Surrogate-model predictions for known or invented materials:

| Formula | Space group | Method | Remark | Estimated E$_g$ [eV] |
|---|---|---|---|---|
| Mg$_{16}$O$_8$SeS$_7$ | I$\bar{4}$, No. 82 | ML-HSEsol | - | 3.92 |
| AlTiMg13AcSrO20 | P4/nmm, No. 129 | ML-DD-RSH-CAM with spin-orbit coupling | - | 5.03 |
| Cs$_2$CoAl$_4$Si$_2$ | I4/mmm, No. 139 | ML-HSE06 | - | 0.00 |
| PrTa2Si2C | P4/mmm | ML-HSE06 | 4f levels left out | 0.00 |
| Ce(H$_2$PO$_2$)$_3$·H$_2$O | P$\bar{1}$, No. 2 | ML-HSE06 | - | 4.52 |
| Rb$_2$MgO$_2$ | Ibam, No. 72 | an ML model of an optimally tuned hybrid with spin-orbit coupling | - | 5.40 |
| AgTh$_2$V$_3$O$_{12}$ | I4$_1$/amd, No. 141 | ML-HSE06 | - | 3.82 |
| Cd2InLaGe2N6 | I-42d | ML-DD-r²SCANH with spin-orbit coupling | - | 2.08 |
| Mo$_2$CrAl$_6$P$_{12}$ | P$\bar{6}$2m, No. 189 | ML-HSE06 | - | 0.04 |
| CaSiNiGeO$_6$ | Cc, No. 9 | ML-HSE06 | - | 4.92 |
| Lu3Ga4BiO12 | R3c | an ML model of an optimally tuned hybrid with spin-orbit coupling | - | 5.03 |
| Rb$_2$TlMoI$_6$ | Fm$\bar{3}$m, No. 225 | ML-HSE06 | - | 2.51 |
| RbGaS$_2$ | Cc, No. 9 | ML-DD-r²SCANH with spin-orbit coupling | - | 5.01 |
| Hf$_8$O$_{15}$ | P1, No. 1 | ML-HSE06 | - | 2.26 |
| KY2AgS4 | Cmcm | ML-HSE06 | - | 2.25 |
| SrScPd$_2$Al | I$\bar{4}$3m, No. 217 | ML-HSE06 | - | 0.00 |
| Hf$_2$Te$_5$ | P$\bar{3}$m1, No. 164 | ML-HSE06 | - | 0.00 |
| AgCsFe$_2$Cl$_8$ | C2/m, No. 12 | ML-HSE06 | - | 2.61 |
| CaZrO3 | Cmcm | ML-DD-RSH-CAM with spin-orbit coupling | - | 6.39 |
| laffittite (AgHgAsS$_3$) | - | ML-HSE06 | - | 2.12 |
| Ti$_{12}$MnNb$_8$Zn$_3$Pd | P4/mmm, No. 123 | ML-HSE06 | - | 0.00 |
| Zr$_2$NbS$_4$ | I4/mmm, No. 139 | ML-HSE06 | - | 0.00 |
| Sc4Zr2C3Ge3 | C2/c | ML-HSE06 | - | 0.00 |
| ordered BaTa$_{0.5}$Nb$_{0.5}$S$_2$ | C2/c, No. 15 | ML-HSE06 | - | 0.28 |